Machine-learning estimates, not calculations

When Pnnm Ti2Se(110) on C2/m Nb2Se(100) is calculated with estimated r²SCAN+rVV10, the work of separation is 2.54 J/m².

We ran estimated r²SCAN+rVV10 on WN(0001) deposited on CrB4(001) and found that its work of separation is 6.68 J/m².

When P63/mmc Zr(0001) on I4/mcm Hf2Si(211) is calculated with estimated r²SCAN+rVV10, the work of separation is 3.76 J/m².

When TmAu(100) deposited on BaS3(001) is calculated with estimated r²SCAN+rVV10 (remark: this method failed a lab check: work of separation), the work of separation is 3.33 J/m².